Approximate values from a learned model for possibly hypothetical materials (not simulated directly).

ML-DFT-r2SCAN run on MgAl₅Cd₅FeIr (Cm) finished: interband ε2 (3 eV) = 19.2
ML-DFT-r2SCAN run on Ti₅Pd₆Zn (R-3m) finished: universal anisotropy index = 2.29
ML-DFT-r2SCAN run on PtAg₅Cu₄ (P4/mmm) finished: cohesive energy with spin-orbit coupling = 3.48 eV/atom
ML-r2SCAN+rVV10 run on I4₁/amd YSi₂ (001) covered by R3m NiS (10-11), coincidence cell 2 finished: contact potential = 0.85 eV
ML-DFT-r2SCAN run on Y₂CuTi₄Ge₃ (P-4m2) finished: reflectance (633 nm) = 49.1 %
ML-DFT-r2SCAN run on SrRuRh2Ga4 (R-3m) finished: interband ε2 (5 eV) = 6.06
ML-DFT-r2SCAN run on ordered Zr₃In₀.₅Al₀.₅ (Pm-3) finished: colour CIELAB (L*) = 81.9
ML-r2SCAN+rVV10 with HSE06 band edges run on AgIn₂AsS₂ (I-4m2), nitrogen-for-sulfur substitution, under the most favorable growth conditions for the defect (remark: further charges may be stable) finished: formation energy with Fermi level at valence band top (charge -1) = 3.75 eV
ML-DFT-r2SCAN run on Nb₃RuAl₃Si₂ (P6mm) finished: interband ε2 (1 eV) = 38.3
ML-r2SCAN+rVV10 run on Ba2CaMn6P6 (P-3m1) finished: largest atomic moment = 3.84 μB
ML-DFT-r2SCAN run on Ba₂AgRuSe₆ (I-4m2) finished: mean field temperature = 93 K
ML-r2SCAN+rVV10 run on Fm-3m Ag(100) on C2/m Nb2Se(001) finished: shortest distance across = 2.69 Å
ML-r2SCAN+U run on Mn2SnO6 (P42/mnm) finished: largest atomic moment = 2.60 μB
ML-DFT-r2SCAN run on SrYSi5O2N7 (Aea2) finished: hole polaron binding = 256 meV
ML-r2SCAN+U run on Co₃Sc(PO₄)₄ (Pm) finished: Curie Weiss temperature = -143 K
ML-DFT-r2SCAN run on Zr₆NiZn (I4/mmm) finished: elastic constant (C44) = 58.0 GPa